{"compound": "a-Al30.8Zr5.1Sc3.1O61", "method": "ML-r²SCAN with HSE06's shift", "remark": "a learned potential made the glass; this method failed a lab check", "predicted E_Tauc [eV]": 5.7}
{"compound": "La3Cu3Ge2Si", "space_group": "P21", "method": "ML-r²SCAN", "Drude plasma energy ħΩ_p [eV]": 1.8}
{"compound": "In0.4375Al0.5Ga0.0625As/In0.75Ga0.25As on In0.375Al0.625As(001)", "method": "ML-HSE06+SOC", "remark": "this method failed a lab check", "CBM of In0.75Ga0.25As relative to In0.4375Al0.5Ga0.0625As [eV]": -0.7}
{"compound": "aragonite-type LaBO3", "system": "(001) face, from the bulk band edges", "method": "ML-r²SCAN", "E_vac − E_VBM [eV]": 5.3}
{"compound": "NaTlBaO3", "space_group": "C2/c", "system": "Na and Ba on each other's sites, charge: 0", "method": "ML-r²SCAN", "energy cost of swapping two nearby atoms [eV]": 1.1}
{"compound": "Hf2NbC3", "space_group": "P-3m1", "system": "(10-14) face", "method": "ML-RPBE", "RPBE adsorption energy of H [eV]": -0.2}
{"compound": "AgAuO2", "space_group": "R-3m", "system": "Zn substitutional on Au (ZnAu)", "method": "an ML model of the study of a defect (r²SCAN, against HSE06's band edges)", "remark": "further charges may be stable", "ΔH_f of the defect at E_F = E_VBM + E_g/2 in its most favorable growth limit [eV]": 1.2}
{"compound": "Ba2Si3O8", "space_group": "P21/c", "system": "vanadium substitutional on Si", "method": "ML-r²SCAN with HSE06 band edges", "remark": "further charges may be stable", "transition level ε(+/0) measured from the VBM [eV]": 3.1}
{"compound": "Pt3Sn(111) in contact with Si2N2O(010) (sinoite type)", "method": "ML-r²SCAN+rVV10", "remark": "this method failed a lab check", "interfacial work of separation [J m⁻²]": 2.0}
{"compound": "La7Ca5", "space_group": "Cmmm", "method": "ML-r²SCAN", "K_0 [GPa]": 20}
{"compound": "Ba4Al9", "space_group": "I4/mmm", "system": "Al–Ba exchange defect, charge: 0", "method": "ML-r²SCAN", "energy cost of swapping two nearby atoms [eV]": 2.4}
{"compound": "K3Zr2TiAg3Te9", "space_group": "C2221", "system": "(041) face, from the bulk band edges", "method": "ML-r²SCAN", "E_vac − E_VBM [eV]": 4.6}